Estimates from a network trained on simulations for possibly hypothetical materials (not calculations).

Calculations on the (112) surface of KCuS (potassium copper sulfide) (Pnma) with ML-r2SCAN+rVV10 yield an E_vac − E_VBM of 3.8 eV.
Calculations on a GeKS₄Tb(001) slab (P2₁) with ML-r2SCAN (remark: 4f levels left out) yield an E_vac − E_VBM of 4.4 eV.
Calculations on a F₁₃Mo₂NO₂(201) slab (P1̄) with ML-r2SCAN+rVV10 yield an E_vac − E_VBM of 10.0 eV.
With ML-r2SCAN+rVV10, we obtain for a S₄Sb₂Si(0001) slab (R3̄m) an E_vac − E_VBM of 5.5 eV.
With ML-r2SCAN, we obtain for a Ge₂S₁₄Y₆Zn(011̄2) slab (P3) an E_vac − E_VBM of 5.8 eV.
Calculations on the (211) surface of AgHg2GaSe4 (I-42m) with ML-r2SCAN+rVV10 yield an E_vac − E_VBM of 5.7 eV.
With ML-r2SCAN, we obtain for an ordered In₀.₈Al₀.₂N(010) slab (Cmc2₁) an E_vac − E_VBM of 5.3 eV.
With ML-r2SCAN, we obtain for a LiMn₄O₁₃W₂Y(010) slab (P2₁2₁2₁) an E_vac − E_VBM of 5.2 eV.
With ML-r2SCAN+rVV10, we obtain for an Al₃CuN₅P(011) slab (C222₁) an E_vac − E_VBM of 4.7 eV.
Calculations on a double perovskite barium ytterbium niobate(111) slab with ML-r2SCAN yield an E_vac − E_VBM of 3.4 eV.
With ML-r2SCAN, we obtain for a Hf₃O₈Rb₂(130) slab (Cmcm) an E_vac − E_VBM of 4.2 eV.
With ML-r2SCAN+U, we obtain for a Ge₄In₂KLiO₁₂(001) slab (C2/m) an E_vac − E_VBM of 5.8 eV.